Crystal & Method & Remark & Work of separation [J/m²] \\
\hline
tetragonal ZrO2(001) grown on monoclinic Ca3WO6(10-1), fit 2 & ML-r2SCAN+rVV10 & this method failed a lab check & 2.10 \\